Machine-learning estimates, not calculations

When a 413 MAX phase AlTi4N3(0001)/tetragonal Hf2Ge(112) stack is calculated with estimated r²SCAN+rVV10, the W_sep is 3.89 J m⁻².
We ran estimated r²SCAN+rVV10 on I4/mmm NbGa3(001) on Fm-3m Co2FeSi(100) and found that its W_sep is 4.42 J m⁻².
When Ccce AuSn4(001) on R-3m As(0001) is calculated with estimated r²SCAN+rVV10, the W_sep is 0.5 J m⁻².
We ran estimated r²SCAN+rVV10 on Pm-3n V3Ge(100) on Fm-3m Pt(110) and found that its W_sep is 5.64 J m⁻².
When an orthorhombic MoP2(010)/monoclinic Ti8Se3(001) stack is calculated with estimated r²SCAN+rVV10, the W_sep is 2.56 J m⁻².
We ran estimated r²SCAN+rVV10 on Cr(110) on a LiGaO2(010) substrate (remark: this method failed a lab check: a work of adhesion's change between two substrates) and found that its W_sep is 2.25 J m⁻².
We ran estimated r²SCAN+rVV10 on Be(0001) on a SrHfO3(001) substrate (remark: this method failed a lab check: a work of adhesion's change between two substrates) and found that its W_sep is 1.41 J m⁻².
When a cubic CoAl(110)/α-CaF2(111) stack is calculated with estimated r²SCAN+rVV10 (remark: this method failed a lab check: work of separation), the W_sep is 0.38 J m⁻².
We ran estimated r²SCAN+rVV10 on a cubic ZnS(110)/orthorhombic Bi2S3(100) stack and found that its W_sep is 0.41 J m⁻².
When Pm-3m TiRu(111) on Fm-3m Cu(110) is calculated with estimated r²SCAN+rVV10, the W_sep is 3.92 J m⁻².
We ran estimated r²SCAN+rVV10 on Fd-3m C(100) on Fm-3m KCl(110) and found that its W_sep is 0.83 J m⁻².
We ran estimated r²SCAN+rVV10 on a monoclinic TaSb2(20-1)/full-Heusler Co2MnGe(100) stack and found that its W_sep is 2.87 J m⁻².
We ran estimated r²SCAN+rVV10 on P21/m TaSe3(001) on P4/mbm Hf3Ge2(110) and found that its W_sep is 2.61 J m⁻².
When a hexagonal Zr5Si3(10-10)/cubic Rb2Se(110) stack is calculated with estimated r²SCAN+rVV10 (remark: this method failed a lab check: work of separation), the W_sep is 1.06 J m⁻².
When a trigonal La2O2Se(0001)/tetragonal Sr4As2O(001) stack is calculated with estimated r²SCAN+rVV10, the W_sep is 0.7 J m⁻².
We ran estimated r²SCAN+rVV10 on Pm-3m HfIr3(110) on Pm-3n V3Sb(110) and found that its W_sep is 7.05 J m⁻².
We ran estimated r²SCAN+rVV10 on I-42d SiO2(001) on I41/amd ThSiO4(110) and found that its W_sep is 2.35 J m⁻².
When a hexagonal NbSe2(0001)/orthorhombic MgTe2O5(010) stack is calculated with estimated r²SCAN+rVV10 (remark: this method failed a lab check: work of separation), the W_sep is 0.36 J m⁻².
When Cmcm ZrSi(111) on R3m NiS(11-20) is calculated with estimated r²SCAN+rVV10, the W_sep is 2.07 J m⁻².
We ran estimated r²SCAN+rVV10 on a cubic Laves phase YRh2(100)/cubic ScAs(100) stack and found that its W_sep is 2.57 J m⁻².
We ran estimated r²SCAN+rVV10 on C2/m Sr2Ru3O10(100) on Fm-3m Al(110) and found that its W_sep is 2.68 J m⁻².
We ran estimated r²SCAN+rVV10 on Fm-3m Au(111) on Pnnm FeSe2(001) (remark: this method failed a lab check: work of separation) and found that its W_sep is 1.3 J m⁻².
We ran estimated r²SCAN+rVV10 on P63/mmc Ti(0001) on R-3m Sb(0001) and found that its W_sep is 1.87 J m⁻².
We ran estimated r²SCAN+rVV10 on a cubic FeNi3(100)/hexagonal C(0001) stack and found that its W_sep is 0.94 J m⁻².
We ran estimated r²SCAN+rVV10 on a hexagonal TaB2(0001)/hexagonal Nd(0001) stack and found that its W_sep is 4.18 J m⁻².
We ran estimated r²SCAN+rVV10 on a TiSi2(010) [Fddd]/cubic ZnSe(100) stack (remark: this method failed a lab check: work of separation) and found that its W_sep is 1.01 J m⁻².
We ran estimated r²SCAN+rVV10 on a cubic MgRh2O4(110)/cubic BaZrO3(110) stack and found that its W_sep is 2.98 J m⁻².
When Cmcm FeAl6(100) on Pm-3m VTc(100) is calculated with estimated r²SCAN+rVV10, the W_sep is 5.12 J m⁻².
When a tetragonal Hf2Ge(112)/cubic TmMg(110) stack is calculated with estimated r²SCAN+rVV10, the W_sep is 2.76 J m⁻².
When V(110) on a N-terminated tungsten carbide-type TaN(0001) substrate is calculated with estimated r²SCAN+rVV10 (remark: this method has passed no lab check, and failed one on pairs that react), the W_sep is 7.01 J m⁻².
When a monoclinic Sr2Ru3O10(10-1)/hexagonal MoN(10-10) stack is calculated with estimated r²SCAN+rVV10, the W_sep is 3.66 J m⁻².
When a monoclinic TaON(111)/orthorhombic Ba2In2O5(100) stack is calculated with estimated r²SCAN+rVV10, the W_sep is 1.79 J m⁻².